These calculated values have been blurred a little, so none is exact.

The approximate HSE06+SOC prediction for the hole barrier from the first layer into the second of the ZnSe/Zn0.8125Cd0.1875S0.3125Se0.6875 heterojunction, strained to GaAs (001) is about 0.1 eV.
With approximate HSE06+SOC, the hole barrier from the first layer into the second for AlAs0.875Sb0.125/Ge on GaAs(110) is about -0.94 eV.
Here the hole barrier from the first layer into the second for In0.6875Al0.3125As/In0.75Ga0.25P on InP(001) is given by approximate HSE06+SOC as about 0.11 eV.
In the case of the InxAl1−xP (x = 0.125)/AlxGa1−xP (x = 0.6875) heterojunction, strained to Al0.6875Ga0.3125P (001), the hole barrier from the first layer into the second from approximate HSE06+SOC is 0.1 eV.
With approximate HSE06+SOC, the hole barrier from the first layer into the second for the InP/In0.625Al0.3125Ga0.0625As heterojunction, strained to InP (001) is -0.10 eV.
For the InxGa1−xN (x = 0.125)/AlxGa1−xN (x = 0.375) heterojunction, strained to GaN (0001) (remark: this method failed a lab check: barrier for holes), we find the approximate HSE06+SOC hole barrier from the first layer into the second to be about 0.20 eV.
The approximate dielectric-dependent hybrid+SOC prediction for the hole barrier from the first layer into the second of the β-(AlxGa1−x)2O3 (x = 0.25)/β-AlGaO3 heterojunction, strained to β-Ga2O3 (−201) (remark: this method failed a lab check: barrier for holes) is about 0.19 eV.
Note on the Al0.6875Ga0.3125As0.75Sb0.25/Al0.9375Ga0.0625As0.75Sb0.25 heterojunction, strained to GaAs (001): hole barrier from the first layer into the second with approximate HSE06+SOC is 0.05 eV.
The approximate HSE06+SOC hole barrier from the first layer into the second for the Si/Si1−xGex (x = 0.375) heterojunction, strained to Si (110) is about -0.3 eV.
Question: For Ge/Al0.5Ga0.5As on Ge(110), what is the hole barrier from the first layer into the second in approximate HSE06+SOC? Answer: about 1.04 eV.
This section concerns YAl0.5Lu0.5O3/KTaO3 on PbTiO3(001), whose hole barrier from the first layer into the second in approximate dielectric-dependent hybrid+SOC is about 0.3 eV.
In the approximate HSE06+SOC description of the AlAs/AlxGa1−xAs (x = 0.6875) heterojunction, strained to Al0.6875Ga0.3125As (001), the hole barrier from the first layer into the second is -0.1 eV.
The hole barrier from the first layer into the second for the AlAs1−xSbx (x = 0.125)/InAs heterojunction, strained to InP (001), according to approximate HSE06+SOC, is -0.24 eV.
[approximate HSE06+SOC] The hole barrier from the first layer into the second for the Si1−xSnx (x = 0.03125)/Si1−xGex (x = 0.25) heterojunction, strained to Si0.25Ge0.75 (001) is about -0.3 eV.
For ZnSe0.875Te0.125/GaAs on GaAs(110), the hole barrier from the first layer into the second at the approximate HSE06+SOC level of theory is -0.77 eV.
Evaluating the hole barrier from the first layer into the second for In0.5625Ga0.4375P/GaAs on GaAs(110) with approximate HSE06+SOC gives -0.51 eV.
With approximate HSE06+SOC, the hole barrier from the first layer into the second for the InAs1−xPx (x = 0.0625)/InAs1−xPx (x = 0.625) heterojunction, strained to InAs0.9375P0.0625 (110) is about 0.2 eV.
